Calculated results with some random noise added

Al2O3 [C2/m], Fe_Al + V_Al complex, q = -3, θ-phase, unpaired electrons: 5 by approximate r2SCAN => migration energy (along [0 1 0]) 2.19 eV
bulk 2H-MoS2, Ag interstitial [+1] by approximate r2SCAN => migration barrier (within the (0 0 1) plane) 0.18 eV
Y3Al5O12, He interstitial carrying total charge 0, garnet by approximate HSE06 => activation energy for migration (along [1 -1 1]) 1.04 eV
4H-SiC, Ge_Si–V_Si complex [0], unpaired electrons: 2 by approximate HSE06 => activation energy for migration (at least along [2 1 0]) 5.34 eV
ZrSiO4 [I41/amd], interstitial Zn diffusion, zircon-type, charge +2 by approximate r2SCAN => migration barrier (along [0 0 1]) 0.1 eV
Si, Cu interstitial in the +1 charge state, diamond-cubic by approximate HSE06 => migration energy (in all three dimensions) 0.4 eV
zinc-blende ZnTe, -2 state of diffusing O interstitials by approximate r2SCAN => migration energy (in all three dimensions) 1.81 eV
LaAlO3, Si_int in the +4 charge state, rhombohedral by approximate r2SCAN (remark: r2SCAN's barrier changed by +0.31 eV from the smaller supercell to the larger, so it may not be converged in the cell's size) => kinetic barrier to long-range diffusion (in all three dimensions) 0.86 eV
LiTaO3 [R3c], N migration by the vacancy mechanism, rhombohedral, on O's site, paired with a vacancy of O, charge +1 by approximate r2SCAN => migration enthalpy (within the (0 0 1) plane) 2.08 eV
zinc-blende InP, Li interstitial [+1] by approximate r2SCAN => diffusion barrier (in all three dimensions) 0.86 eV
YF3 [Pnma], Si interstitial in charge state 0, orthorhombic by approximate r2SCAN => rate-limiting migration barrier (along [0 1 0]) 0.99 eV
WSe2 [P63/mmc], Cr interstitial carrying total charge +1, bulk 2H, unpaired electrons: 5 by approximate r2SCAN => hopping barrier for long-range diffusion (within the (0 0 1) plane) 0.73 eV